Surrogate-model predictions for possibly hypothetical materials (not calculations)

ML-r2SCAN meta-GGA predicts that Li2Al(NO3)5 [P3121] has an effective mass of electrons of 11.0 mₑ.

ML-r2SCAN+rVV10 gives K2PbS2 [P21/c] an effective mass of electrons of 0.76 mₑ.

ML-r2SCAN+rVV10 with HSE06 band edges predicts that CuAu(101)/Y2Si2O7(111) has an n-type Schottky barrier of 2.89 eV.

ML-r2SCAN+rVV10 with HSE06 band edges predicts that Tb_Sr in Sr3BiN [Pm-3m] (at the allowed chemical potentials that minimize its formation energy) (remark: further charges may be stable) has a defect formation enthalpy with the Fermi energy at midgap of 0.21 eV.